Surrogate-model predictions for possibly hypothetical materials (not simulated directly)

- triclinic TlMnTe2 (P1, no. 1): ML-r2SCAN meta-GGA bulk modulus 18 GPa
- Ga3Mo2S7 (P-6), In on Ga's site: an ML model of the study of a defect (r2SCAN, against HSE06's band edges, with one trapped carrier's self-interaction removed) (remark: further charges may be stable) defect formation energy at mid-gap under the most favorable growth conditions 0.4 eV
- monoclinic sodium tetrachloroiodate (C2/c, no. 15): ML-r2SCAN+rVV10 effective hole mass 6 mₑ
- Os3W on amorphous SiO2: ML-r2SCAN meta-GGA (remark: a learned potential made the glass; this method failed a lab check) effective work function 4.5 eV
- CsYTe2 (R-3m): ML-r2SCAN meta-GGA shear elastic modulus 18 GPa
- monoclinic AcGe3SbSeS8 (P21/m, no. 11), (100) slab: ML-r2SCAN+rVV10 surface formation energy 0.2 J/m²
- interface of AgNbO3 with BaxSr1−xZrO3 (x = 0.5), (001) orientation, at the in-plane lattice constant of SrTiO3: an ML model of a dielectric-dependent hybrid + spin-orbit coupling (remark: this method failed a lab check) VBO (AgNbO3 relative to Ba0.5Sr0.5ZrO3) 1.2 eV
- tetragonal YTh2In2 (P4/mbm, no. 127), (211) slab: ML-r2SCAN meta-GGA work function Φ 3.5 eV
- monoclinic diniobium pentoxide (C2/m, no. 12), F-on-O substitution (F_O): ML-DD-RSH-CAM (remark: further charges may be stable) donor level (+1/0) above E_v 4.2 eV
- interface of Al0.375Ga0.625As0.875P0.125 with GaAs1−xPx (x = 0.1875), (110) orientation, at the in-plane lattice constant of Si0.625Ge0.375: ML-HSE06 + spin-orbit coupling (remark: this method failed a lab check) VBO (Al0.375Ga0.625As0.875P0.125 relative to GaAs0.8125P0.1875) -0.2 eV
- Ir(111) on MoN(10−10) (δ-MoN structure): ML-r2SCAN+rVV10 (remark: this method failed a lab check) work of separation W_sep 3.3 J/m²
- trigonal MgO2H2(0001)/orthorhombic Bi2S3(100): ML-r2SCAN+rVV10 (remark: this method failed a lab check) work of separation W_sep 0.2 J/m²
- orthorhombic MnRu6Al5 (Immm, no. 71), (001) slab: an ML model of the study of adsorption in HSE06 (starting from r2SCAN's structures) energy of adsorption of OH from the Heyd–Scuseria–Ernzerhof (HSE06) functional -0.5 eV
- rhombohedral Ti2Ta3Y (R-3m, no. 166): ML-r2SCAN meta-GGA bulk modulus 117 GPa
- monoclinic As2Te3(001) with a cubic antiperovskite Ca3PN(110) overlayer, lattice match 2: ML-r2SCAN+rVV10 with HSE06 band edges VBO (Ca3PN relative to As2Te3) 0.5 eV
- Mo3N2F11 (Pca21): ML-HSE06 hybrid DFT predicted E_g 1.8 eV